Throughout this document, values are a machine-learned model's estimates of what the named functional would produce, not calculations or measurements. Some random noise has been added.

Evaluating the dopant segregation energy for YIn3 on Si(110) with phosphorus at a site normally held by Si at the interface (remark: an idealized interface) with ML-estimated r2SCAN meta-GGA gives -1.1 eV.
The predicted interface segregation energy (referenced to the dopant inside the semiconductor, negative if the best interface site attracts it) for nitrogen at a site normally held by Si at the boundary between Si(110) and a film of TaGe2 (CrSi2 type) (remark: an idealized interface), using ML-estimated r2SCAN meta-GGA, is about -2.95 eV.
The ML-estimated r2SCAN meta-GGA segregation energy per atom (most stable interface position minus a position inside the semiconductor) for bismuth on the Si sublattice at an interface site in the Mo3Ge (A15)/Si(001) stack (remark: an idealized interface) is -1.55 eV.
Entry for an interface between Hf3Si2 and Ge(111) containing substitutional tin (remark: an idealized interface): ML-estimated r2SCAN meta-GGA segregation energy per dopant atom = -0.4 eV.
With ML-estimated r2SCAN meta-GGA, the segregation energy (final minus initial energy as the dopant leaves the semiconductor interior for the best interface site) for an interface between PtSn4 and SiGe(110) containing gallium substituting for Si (remark: an idealized interface) is about -0.40 eV.
For an extra aluminum atom between lattice sites in the interfacial region of V3Pt/Si(111) (remark: an idealized interface), the bulk-to-interface transfer energy (dopant energy at the best interface site minus that in the semiconductor) at the ML-estimated r2SCAN meta-GGA level of theory is -2.1 eV.
For a system consisting of a single fluorine interstitial at an interface site in the TaN/Ge(111) stack (remark: an idealized interface), the ML-estimated r2SCAN meta-GGA best-site segregation energy (interface minus semiconductor interior) is -0.3 eV.
According to ML-estimated r2SCAN meta-GGA, the segregation energy (dopant energy at the best interface site minus that inside the semiconductor) for a substitutional indium atom at the boundary between Si(001) and a film of TiPt3 (remark: an idealized interface) equals -0.87 eV.
Question: For the Al_Si substitutional defect at an interface site in the TaYO4/Si(001) stack (remark: an idealized interface; a learned potential made the glass), what is the dopant segregation energy (best interface site relative to the semiconductor interior, negative if the interface is preferred) in ML-estimated r2SCAN meta-GGA? Answer: about -0.96 eV.
